Estimates, from a fitted model

The room-temperature ML-estimated lattice contribution to the thermal conductivity in OOsY2 is 10.2 W m⁻¹ K⁻¹.
Summary
ZrAuSn
ML-estimated lattice thermal conductivity: 1.85 W m⁻¹ K⁻¹